Estimates, from a fitted model

Each compound, then its ML-estimated thermal conductivity λ [W/(m K)]
ZnSbNbO: 6.4
LaGdAs4Ni2: 8.0
Mn3Si2Se6: 3.07
MgPd2P (magnesium palladium phosphide): 16.8
Gd2O19Rb2Rh2W4: 2.16
CuMg3Sb2: 3.06
Gd3NbO7 (gadolinium niobium oxide): 0.99
Pr2MgSnO6 (praseodymium magnesium tin oxide): 3.46
KTl3Sb2Se5: 0.418
Ba3GaSb3 (barium gallium antimonide): 0.86
AlBrO: 5.6
Ba0.05Sr1.95TaBiO6 [R-3]: 1.35
LiErS2 (lithium erbium sulfide) [R-3m, No. 166]: 3.04
Y2FeSe4 (yttrium iron selenide): 1.86
ZrNi3BiAs4 (zirconium nickel bismuth arsenide): 11.5